| formula | symmetry | case | functional | remark | result |
|---|---|---|---|---|---|
| AgBaLuSe3 | #63 | Al_i center | an ML model of the study of a defect (r²SCAN, against HSE06's band edges) | further charges may be stable | defect's formation energy in mid-gap, under the growth that favours it 3.47 eV |
| CSi | #186 | O_Si center | an ML model of the study of a defect (r²SCAN, against HSE06's band edges) | further charges may be stable | defect's formation energy in mid-gap, under the growth that favours it 6.65 eV |
| AgLiSe4Y2 | #10 | Se_i center, in the growth that favours it most | ML-r²SCAN with HSE06 band edges | further charges may be stable | formation energy with Fermi level in mid gap 1.57 eV |
| B6CaMg6O18Zr | #148 | Y_Mg center, in the growth that favours it most | ML-r²SCAN with HSE06 band edges | further charges may be stable | formation energy with Fermi level in mid gap 0.01 eV |
| ordered Al0.25Ga0.75As | #31 | V_Al center, in the growth that favours it most | ML-r²SCAN+rVV10 with HSE06 band edges | further charges may be stable | formation energy with Fermi level in mid gap 2.35 eV |
| KDyO2 | R-3m | Dy vacancy, in the growth that favours it most | ML-r²SCAN with HSE06 band edges | further charges may be stable | formation energy with Fermi level in mid gap 1.26 eV |
| Ga2Te5 | #87 | Sn_Te center, in the growth that favours it most | ML-r²SCAN+rVV10 with HSE06 band edges | further charges may be stable | formation energy with Fermi level in mid gap 1.20 eV |
| BaSe4V | #2 | Ba_Se center, in the growth that favours it most | ML-r²SCAN+rVV10 with HSE06 band edges | further charges may be stable | formation energy with Fermi level in mid gap 2.90 eV |
| Sc3Te6Y | #11 | V_Te center, in the growth that favours it most | ML-r²SCAN with HSE06 band edges | further charges may be stable | formation energy with Fermi level in mid gap 0.99 eV |
| BaCsO4Ta | #129 | V_O center, in the growth that favours it most | ML-r²SCAN with HSE06 band edges | further charges may be stable | formation energy with Fermi level in mid gap -1.89 eV |
| Ga2MnP4Zn2 | #113 | V_Ga center, in the growth that favours it most | ML-r²SCAN with HSE06 band edges | further charges may be stable | formation energy with Fermi level in mid gap 1.66 eV |
| ordered MgSe0.75S0.25 | #160 | H_i center | an ML model of the study of a defect (r²SCAN, against HSE06's band edges) | further charges may be stable | defect's formation energy in mid-gap, under the growth that favours it 1.88 eV |